Estimated by a model fitted to DFT

ML-estimated r2SCAN gives the +1 state of N_O bound to a nearest-neighbour O vacancy in HfO2 (monoclinic) a migration energy of 2.31 eV.

ML-predicted HSE06 gives the nearest-neighbour pair of the Cr_i defect and one Ge atom in place of a host Si atom in 4H-SiC (P63mc) (remark: shallow levels aren't counted) an energy of the +1/0 transition above the valence band top of 2.43 eV.